Estimates, from a fitted model

For each compound: ML-estimated formation enthalpy per atom [eV/atom]; ML-estimated highest optical mode frequency [cm^-1]; ML-estimated fusion temperature [K]
AgGeOCl (C2/c): -0.99, 692, 725
Sr2LaI7: -1.84, 145, 909
TaSBr7: -0.66, 405, 482
CaPd13: -0.14, 233, 1726
ErPt: -1.20, 153, 2210
Na7Zr3ScF22: -3.67, 572, 1032
Cs2ReBr6: -1.27, 234, 908
GdGa3: -0.58, 217, 1373
SrGd2: -0.01, 104, 1206
Cd3S4: -0.60, 363, 1117
HoClS (P4/nmm): -2.47, 317, 1481
CsLaW2O8: -2.68, 928, 1522
Gd3BH12: -0.53, 1921, 1137
EuAl2I8: -1.13, 303, 637
La2Cu3: -0.17, 175, 971
KAg9S5: -0.26, 289, 1093
Y2O2C2: -2.33, 1711, 2005
Co2.53In0.47N4: 0.10, 859, 1347
Na2PdF6: -2.23, 607, 786
Sb2Ru3: -0.14, 272, 1740
AuI3F6 (P21/c): -1.06, 533, 429
Ca2Ni(OH)6: -1.72, 3989, 1003
NbSiBr9: -0.93, 504, 413
ZnIn2(H2Se)6: -0.20, 2363, 466